{"formula": "Zr2Mo2GeGa", "sg": "P2_1/c", "xc": "ML-r²SCAN", "shear modulus [GPa]": 85}